# ML estimates for real and hypothetical materials (not first-principles results)

When monoclinic Bi$_{2}$CuLa$_{4}$ in No. 12 is calculated with ML-r²SCAN, the perceptual lightness L* is 70.1.
We ran ML-r²SCAN on tetragonal AgAuCa$_{4}$N$_{2}$ in No. 81 and found that its perceptual lightness L* is 72.5.
We ran ML-r²SCAN on rhombohedral RhSrZn$_{2}$ in No. 166 and found that its perceptual lightness L* is 79.5.
When GdNiSi in P-62m is calculated with ML-r²SCAN, the perceptual lightness L* is 75.1.